Surrogate-model predictions

Calculations on rhombohedral RbHoS2(0001) grown on tetragonal Sm2O2Te(101) with surrogate r2SCAN+rVV10 yield an ideal work of separation of 0.8 J m⁻².

With surrogate r2SCAN+rVV10, we obtain for tetragonal TiAl3(112) grown on rhombohedral ZnPdF6(01-12) (remark: this method failed a lab check: work of separation) an ideal work of separation of 4.9 J m⁻².

Calculations on Ni(111) bonded to Zr-terminated Zr2SnC(0001) (211 MAX type) with surrogate r2SCAN+rVV10 (remark: this method has passed no lab check, and failed one on pairs that react) yield an ideal work of separation of 4.8 J m⁻².

Calculations on I41/amd YSi2(001) on Pnma Nb2C(100) with surrogate r2SCAN+rVV10 yield an ideal work of separation of 3.4 J m⁻².

With surrogate r2SCAN+rVV10, we obtain for cubic TbTe(100) grown on cubic MgSe(100) (remark: this method failed a lab check: work of separation) an ideal work of separation of 0.5 J m⁻².

With surrogate r2SCAN+rVV10, we obtain for hexagonal Y5Si3(0001) grown on rhombohedral Ca2PI(0001) (remark: this method failed a lab check: work of separation) an ideal work of separation of 0.6 J m⁻².

Calculations on hexagonal MoN(10-10) grown on cubic GaAs(110) with surrogate r2SCAN+rVV10 (remark: this method failed a lab check: work of separation) yield an ideal work of separation of 1.9 J m⁻².

With surrogate r2SCAN+rVV10, we obtain for cubic Nb3Sn(100) grown on cubic Ta(100) an ideal work of separation of 4.4 J m⁻².

With surrogate r2SCAN+rVV10, we obtain for cubic NiAl(110) grown on rhombohedral BaTiF6(01-12) (remark: this method failed a lab check: work of separation) an ideal work of separation of 0.6 J m⁻².

With surrogate r2SCAN+rVV10, we obtain for cubic HfMo2(111) grown on hexagonal WN(0001) an ideal work of separation of 6.5 J m⁻².

With surrogate r2SCAN+rVV10, we obtain for tetragonal CuAl2(110) grown on hexagonal WC(11-20) an ideal work of separation of 3.6 J m⁻².

With surrogate r2SCAN+rVV10, we obtain for cubic NdCd(100) grown on tetragonal Zr5Te4(110) an ideal work of separation of 1.6 J m⁻².